# Estimates from a network trained on simulations for real and hypothetical materials (not first-principles results)

According to ML-r2SCAN, U4Zr7Si6 [Im-3m] has a transport spin polarization of -24 %.
According to ML-r2SCAN, Co₆Ti₈Si₂Ge₃ [R3̄] has a transport spin polarization of 67 %.
At the ML-r2SCAN level, intermetallic CrNi₇ [Fm3̄m] shows a transport spin polarization of 4 %.
At the ML-r2SCAN level, SrMnCuP2 [I-4m2] shows a transport spin polarization of 100 %.
At the ML-r2SCAN level, intermetallic Sc₂Cu₃In [Fmmm] shows a transport spin polarization of -3 %.
According to ML-r2SCAN, the dysprosium tantalum iron silicide DyTaFeSi₂ [P3] (remark: 4f moments left out) has a transport spin polarization of 6 %.
According to ML-r2SCAN, the cobalt tungsten phosphide Co₆WP [P6̄m2] has a transport spin polarization of 13 %.
At the ML-r2SCAN level, the platinum indium chromium oxide Pt₂InCrO₈ [Cmmm] shows a transport spin polarization of 90 %.
At the ML-r2SCAN level, intermetallic Co₅Rh₆Al [Immm] shows a transport spin polarization of 56 %.
At the ML-r2SCAN level, the uranium ruthenium boride URu₃B₂ [P6/mmm] shows a transport spin polarization of -23 %.
At the ML-r2SCAN level, intermetallic V₁₄RhIr [P4/mmm] shows a transport spin polarization of -4 %.
At the ML-r2SCAN level, Ir3Ni4Ti [P4/mmm] shows a transport spin polarization of 2 %.
At the ML-r2SCAN level, intermetallic Sr₃FeGa [C2/m] shows a transport spin polarization of 16 %.
At the ML-r2SCAN level, intermetallic Sc₄Ru₅In [P4/mmm] shows a transport spin polarization of 2 %.
At the ML-r2SCAN level, the copper zinc oxide Cu₃ZnO₄ [I4̄2m] shows a transport spin polarization of -47 %.
According to ML-r2SCAN, intermetallic Hf₈Co₅Au [P4/mmm] has a transport spin polarization of 33 %.